Estimated by a model fitted to DFT

formula & functional & remark & W$_{sep}$ [J/m2] \\
\hline
LaPb$_3$(111)/Bi$_2$Se$_3$(0001) stack & ML-r2SCAN+rVV10 & this method failed a lab check: work of separation & 0.57 \\
Ba$_3$In$_2$O$_6$(001)/MoO$_3$(100) stack & ML-r2SCAN+rVV10 & - & 0.36 \\
P6/mmm YB2(10-10) on Pnma Sb2Se3(101) & ML-r2SCAN+rVV10 & this method failed a lab check: work of separation & 2.77 \\
Ce(001) on a Ti-ended Ti$_2$SnC(0001) substrate & ML-r2SCAN+rVV10 & this method has passed no lab check, and failed one on pairs that react & 2.84 \\
Ir$_2$P(100)/AlGaAs$_2$(001) [zincblende (100)] stack & ML-r2SCAN+rVV10 & this method failed a lab check: work of separation & 3.11 \\
LaGa$_2$(10-11)/hexagonal CuAlO$_2$(10-10) stack & ML-r2SCAN+rVV10 & this method failed a lab check: work of separation & 1.22 \\
Hf$_2$S(0001)/RhSi(111) stack & ML-r2SCAN+rVV10 & - & 5.13 \\
CrB(111)/TiRu(110) stack & ML-r2SCAN+rVV10 & - & 5.02 \\
P6/mmm MgB2 (10-10) deposited on Fm-3m Tl2PtCl6 (111) & ML-r2SCAN+rVV10 & this method failed a lab check: work of separation & 1.7 \\
CrO$_2$(110)/MoP(10-11) stack & ML-r2SCAN+rVV10 & - & 2.42 \\
Nb(100)/SrTiO$_3$(110) stack & ML-r2SCAN+rVV10 & this method failed a lab check: work of separation & 2.35 \\
I4/mcm Hf2Si(001) on P4/nmm BaHfN2(001) & ML-r2SCAN+rVV10 & this method failed a lab check: work of separation & 0.91 \\
Ni$_3$C(10-14)/KBr(100) stack & ML-r2SCAN+rVV10 & this method failed a lab check: work of separation & 0.76 \\
SrSn(111)/SrMg$_2$Sb$_2$(0001) stack & ML-r2SCAN+rVV10 & this method failed a lab check: work of separation & 0.86 \\
YIr$_2$(110)/Os(0001) stack & ML-r2SCAN+rVV10 & - & 4.52 \\
Al(100)/Ca$_3$PN(110) stack & ML-r2SCAN+rVV10 & this method failed a lab check: work of separation & 1.1 \\
Pt$_2$Si(100)/Ti$_2$InN(0001) stack & ML-r2SCAN+rVV10 & - & 4.65 \\
TiSi$_2$(010) [Fddd]/NbGe$_2$(10-11) stack & ML-r2SCAN+rVV10 & - & 2.61 \\
hexagonal NbN(10-10)/HoHg(110) stack & ML-r2SCAN+rVV10 & - & 2.58 \\
Co$_2$Al$_9$(101)/NbSe$_2$(0001) stack & ML-r2SCAN+rVV10 & - & 1.78 \\
V$_3$Si(100)/MgPd(110) stack & ML-r2SCAN+rVV10 & - & 3.01 \\
NbB$_2$(10-11)/RhTe(10-11) stack & ML-r2SCAN+rVV10 & - & 2.41 \\
VFeSb(100)/CoAl$_2$O$_4$(100) stack & ML-r2SCAN+rVV10 & - & 2.43 \\
P-6m2 TaN(11-20) on P63/mmc Co(10-10) & ML-r2SCAN+rVV10 & - & 3.75 \\